Surrogate-model predictions

* HfSiO4 (I41/amd), interstitial Cu beside a Ga atom occupying a Hf site: ML-HSE06 binding energy of the pair in charge state +1 1.74 eV
* baddeleyite (ZrO2), In on Zr's site next to interstitial H: estimated HSE06 binding energy (Fermi level at mid-gap) 0.46 eV
* θ-Al2O3, N on O's site next to interstitial C: surrogate HSE06 reaction energy gain for N_O(0) + C_i(+1) → N_O–C_i(+1) 2.75 eV
* monoclinic HfO2 (P21/c), substitutional Ti on the Hf site adjacent to one Cr atom in an interstitial position: estimated HSE06 pair binding energy (Ti_Hf(0) + Cr_i(+4) → Ti_Hf–Cr_i(+4)) 0.64 eV
* 4H-SiC, O_Si-Li_i complex: ML-estimated HSE06 energy released by the reaction O_Si(-1) + Li_i(+1) → O_Si–Li_i(0) 2.38 eV
* wurtzite GaN, C interstitial next to Mn occupying one Ga site: ML-predicted HSE06 reaction energy gain for Mn_Ga(-1) + C_i(+1) → Mn_Ga–C_i(0) 1.58 eV
* zinc-blende GaSb, N at an interstitial site as a nearest neighbour of the Sn-on-Ga substitution: surrogate HSE06 complex binding energy with E_F at the valence band's top 0.07 eV
* fluorite CaF2, B on Ca's site next to Ta on Ca's site: ML-estimated HSE06 association energy for B_Ca(-1) + Ta_Ca(-2) → B_Ca–Ta_Ca(-3) 1.2 eV